tetragonal Zr2Ag7Ge [P-4m2, no. 115] was studied in ML-DFT-r2SCAN, where its predicted band gap equals 0.0 eV.

Y3Ru2Rh [Cmmm] was studied in ML-DFT-r2SCAN, where its predicted band gap equals 0.0 eV.

Be2PN3 [Pnma] was studied in ML-DFT-r2SCAN, where its predicted band gap equals 5.1 eV.

Within ML-r2SCAN+rVV10, tetragonal Li3PuMn2Fe3Mo3 [I4/mmm, no. 139] is found to have a predicted band gap of 0.0 eV.

Within ML-DFT-r2SCAN, orthorhombic Fe4Sn4S7O7 [Pccn, no. 56] is found to have a predicted band gap of 0.5 eV.

Within ML-r2SCAN+rVV10, hexagonal GaZnO2 [P6_3/mmc, no. 194] is found to have a predicted band gap of 0.0 eV.

Within ML-DFT-r2SCAN, hexagonal Mn2ZnC [P6_3/mmc, no. 194] is found to have a predicted band gap of 0.0 eV.

Within ML-DFT-r2SCAN, WCoSi [Ama2] is found to have a predicted band gap of 0.0 eV.